Values estimated by a neural network for real and hypothetical materials.

ML-r2SCAN run on PrAl₂P₇ in #115 finished: elastic stiffness constant C11 = 134 GPa
ML-r2SCAN run on Mg8Fe4B in I-4m2 finished: elastic stiffness constant C11 = 113 GPa
ML-r2SCAN run on HfCuGe₂Pt₇ in #84 finished: elastic stiffness constant C11 = 290 GPa
ML-r2SCAN run on GdCo in I41/amd finished: elastic stiffness constant C11 = 96 GPa
ML-r2SCAN run on MgAl₃V₁₂N₂ in #25 finished: elastic stiffness constant C11 = 285 GPa
ML-r2SCAN run on SrMg2Al in Cmcm finished: elastic stiffness constant C11 = 61 GPa
ML-r2SCAN run on MgPd₃Ga₂ in #194 finished: elastic stiffness constant C11 = 217 GPa
ML-r2SCAN run on Fe₃Pt₃Au₂ in #71 finished: elastic stiffness constant C11 = 251 GPa
ML-r2SCAN run on Ca₂Zn₃RhAu₄ in #115 finished: elastic stiffness constant C11 = 107 GPa
ML-r2SCAN run on silver tetrathioarsenate (Ag₃AsS₄) in #121 finished: elastic stiffness constant C11 = 68 GPa
ML-r2SCAN run on SrCaTi2Ge2O10 in P21 finished: elastic stiffness constant C11 = 202 GPa
ML-r2SCAN run on Zr3Re8Mn in R3m finished: elastic stiffness constant C11 = 359 GPa
ML-r2SCAN run on Sr₂AgO₂F in #166 finished: elastic stiffness constant C11 = 99 GPa
ML-r2SCAN run on ZrPdAu₄ in #14 finished: elastic stiffness constant C11 = 220 GPa
ML-r2SCAN run on La₃Zr₇Al₇Pd₇Rh₇ in #119 finished: elastic stiffness constant C11 = 203 GPa
ML-r2SCAN+U run on BaMo(AsO₄)₂ in #2 finished: elastic stiffness constant C11 = 110 GPa
ML-r2SCAN run on Al₁₅In₄Sn₄Ir₅ in #123 finished: elastic stiffness constant C11 = 172 GPa
ML-r2SCAN run on Fr₂RuO₂F₄ in #12 finished: elastic stiffness constant C11 = 44 GPa
ML-r2SCAN run on BaNiGa₂ in #1 finished: elastic stiffness constant C11 = 94 GPa
ML-r2SCAN run on Ti₃Nb₂VZn₃C₃ in #38 finished: elastic stiffness constant C11 = 331 GPa
ML-r2SCAN run on RhMn₄Al in #216 finished: elastic stiffness constant C11 = 178 GPa
ML-r2SCAN run on LaPd6Si4 in Cm finished: elastic stiffness constant C11 = 215 GPa
ML-r2SCAN run on SrGa₂Al in #62 finished: elastic stiffness constant C11 = 104 GPa
ML-r2SCAN run on ZrCu₂Pt in #63 finished: elastic stiffness constant C11 = 244 GPa
ML-r2SCAN+rVV10 run on Mg₃ZnSiAs₂Se₉ in #215 finished: elastic stiffness constant C11 = 66 GPa
ML-r2SCAN run on PrAuGa in #189 finished: elastic stiffness constant C11 = 128 GPa
ML-r2SCAN+rVV10 run on Mn5Te8 in F-43m finished: elastic stiffness constant C11 = 53 GPa
ML-r2SCAN+rVV10 run on Cr₃Te₃S₄I₄ in #12 finished: elastic stiffness constant C11 = 42 GPa
ML-r2SCAN+rVV10 run on La₄SiSbBa₂ in #146 finished: elastic stiffness constant C11 = 52 GPa
ML-r2SCAN+rVV10 run on HfWS₄ in #12 finished: elastic stiffness constant C11 = 56 GPa
ML-r2SCAN run on CsEuW₂O₈ in #15 finished: elastic stiffness constant C11 = 135 GPa
ML-r2SCAN+U run on ZrGeMoO₆ in #25 finished: elastic stiffness constant C11 = 371 GPa